# Estimates from a network trained on simulations

Task: estimate the ML-r²SCAN result for Sc3Cu4B4H3Pd4 (P4/mmm).
Answer: electrical resistivity at 300 K 25.7 μΩ·cm

Q: What does ML-r²SCAN give for Mo3Ni2Pt4 (C2/m, monoclinic) (remark: without LO-TO splitting)?
A: The highest optical phonon frequency at Γ is 246 cm-1.

Task: estimate the ML-r²SCAN result for As2BaIr (C2/m, monoclinic).
Answer: plasma frequency 2.91 eV

Q: What does ML-r²SCAN give for Sc3CoC4 on an InP(110) substrate?
A: The areal energy density of the interface is -0.20 J/m².

Q: What does ML-RPBE give for a (211) slab of Ni2Ti3 (P4/mbm, tetragonal)?
A: The RPBE-calculated adsorption energy E_ads for CO is -2.52 eV.

Q: What does ML-r2SCAN+rVV10 give for Cu2GaSbS4 (Pmn21)?
A: The CBM effective mass is 0.58 m_0.

Q: What does an ML model of a dielectric-dependent hybrid with spin–orbit coupling give for a LaScO3/Ba0.5Pb0.5HfO3 heterostructure, (001) orientation, at the in-plane lattice constant of NdScO3 (remark: this method failed a lab check)?
A: The valence band offset of LaScO3 with respect to Ba0.5Pb0.5HfO3 is -0.46 eV.

Task: estimate the ML-r²SCAN result for Mg12O37SnTi11Zn2 (R3m, rhombohedral).
Answer: CBM effective mass 7.7 m_0